Approximate values from a learned model (not calculations):

ML-evGW0 predicts that AgCd$_2$GaTe$_4$ in I-42m, No. 121 has a predicted band gap of 1.61 eV.

an ML model of the study of adsorption in HSE06 (starting from r2SCAN's structures) predicts that NaNb$_9$P$_6$S$_6$ (0001) in P-31m, No. 162 has an adsorption energy of O by HSE06 of 1.86 eV.

ML-r2SCAN+rVV10 with HSE06 band edges gives a PtIn$_2$(111) (Fm-3m)/iron diarsenide (001) (Pnnm) Schottky contact (remark: this method failed a lab check) an electron barrier of 0.89 eV.

ML-r2SCAN predicts that amorphous Si58La35Ti7 oxide (remark: a learned potential made the glass) has a formation energy of -3.24 eV/atom.